# Neural-network predictions for possibly hypothetical materials

Mg2SnAs4 [Pnma] by ML-r2SCAN+rVV10 => electron mass (along c) 0.32 m_e